Surrogate-model predictions

With estimated r2SCAN+rVV10, we obtain for Sn(101) [I4$_1$/amd]/XeF$_2$(101) [I4/mmm] (remark: this method failed a lab check: work of separation) a work of separation of 1.76 J/m².

With estimated r2SCAN+rVV10, we obtain for Im-3m Mo(100) on P63/mmc WS2(0001) (remark: this method failed a lab check: work of separation) a work of separation of 1.57 J/m².

Calculations on NiGe(101) [Pnma]/Nb(111) [Im-3m] with estimated r2SCAN+rVV10 yield a work of separation of 4.09 J/m².

With estimated r2SCAN+rVV10, we obtain for Zr(10-10) [P6$_3$/mmc]/Sr$_2$NI(0001) [R-3m] (remark: this method failed a lab check: work of separation) a work of separation of 0.69 J/m².

Calculations on Ru(0001) bonded to Ni$_2$B(112) with estimated r2SCAN+rVV10 (remark: this method has passed no lab check, and failed one on pairs that react) yield a work of separation of 4.72 J/m².

Calculations on Fdd2 Sr3As4(110) on Fm-3m Li2S(110) with estimated r2SCAN+rVV10 yield a work of separation of 0.62 J/m².

With estimated r2SCAN+rVV10, we obtain for HfW$_2$(100) [Fd-3m]/BaO(100) [Fm-3m] (remark: this method failed a lab check: work of separation) a work of separation of 1.95 J/m².

Calculations on Ge(110) [Fd-3m]/LaCuOS(102) [P4/nmm] with estimated r2SCAN+rVV10 yield a work of separation of 1.12 J/m².

Calculations on Pnma Sr2Sn(100) on Pnma NaMgF3(010) with estimated r2SCAN+rVV10 yield a work of separation of 0.71 J/m².

Calculations on CrO$_2$(100) [P4$_2$/mnm]/RuO$_2$(110) [P4$_2$/mnm] with estimated r2SCAN+rVV10 yield a work of separation of 1.79 J/m².

With estimated r2SCAN+rVV10, we obtain for Co(0001) [P6$_3$/mmc]/Pd$_{13}$Te$_3$(111) [Fd-3m] a work of separation of 2.9 J/m².

Calculations on Pm-3m YbHg(110) on P21/c Pd7Se2(10-1) with estimated r2SCAN+rVV10 yield a work of separation of 2.87 J/m².

With estimated r2SCAN+rVV10, we obtain for Pt(001) bonded to CoSi$_2$(110) (remark: this method has passed no lab check, and failed one on pairs that react) a work of separation of 4.75 J/m².

Calculations on PdGa(100) [P2$_1$3]/BaHCl(001) [P4/nmm] with estimated r2SCAN+rVV10 (remark: this method failed a lab check: work of separation) yield a work of separation of 0.43 J/m².

With estimated r2SCAN+rVV10, we obtain for Fe(100) [Im-3m]/Cr$_3$C$_2$(001) [Pnma] a work of separation of 5.61 J/m².

Calculations on PtCoO$_2$(0001) [R-3m]/AgGaTe$_2$(101) [I-42d] with estimated r2SCAN+rVV10 (remark: this method failed a lab check: work of separation) yield a work of separation of 3.17 J/m².

Calculations on PrCd(110) [Pm-3m]/Sr$_2$Ta$_2$O$_7$(010) [Cmcm] with estimated r2SCAN+rVV10 (remark: this method failed a lab check: work of separation) yield a work of separation of 1.33 J/m².

Calculations on Fm-3m Ir(110) on Pnma Co2Si(100) with estimated r2SCAN+rVV10 yield a work of separation of 5.81 J/m².

Calculations on P63/mmc Ti3AlC2(0001) on Pm-3m SrMg(111) with estimated r2SCAN+rVV10 yield a work of separation of 2.24 J/m².

With estimated r2SCAN+rVV10, we obtain for NbN(10-10) [P-6m2]/ScNiSb(110) [F-43m] (remark: this method failed a lab check: work of separation) a work of separation of 1.91 J/m².

Calculations on LaYO$_3$(100) [Pnma]/RbTmO$_2$(0001) [R-3m] with estimated r2SCAN+rVV10 yield a work of separation of 0.28 J/m².

Calculations on Cr$_2$AlC(10-10) [P6$_3$/mmc]/Y$_5$Ge$_3$(10-10) [P6$_3$/mcm] with estimated r2SCAN+rVV10 yield a work of separation of 2.09 J/m².

With estimated r2SCAN+rVV10, we obtain for MoSi$_2$(101) [I4/mmm]/InSb(110) [F-43m] (remark: this method failed a lab check: work of separation) a work of separation of 1.16 J/m².

With estimated r2SCAN+rVV10, we obtain for Hf(10-11) [P6$_3$/mmc]/SrS(100) [Fm-3m] (remark: this method failed a lab check: work of separation) a work of separation of 1.12 J/m².